Surrogate-model predictions

formula & system & functional & remark & transition level above valence band (+1/0) [eV] \\
\hline
wurtzite AlN & complex of iron in place of one aluminum atom and a N_i interstitial & ML-predicted HSE06 & shallow levels aren't counted & 1.72 \\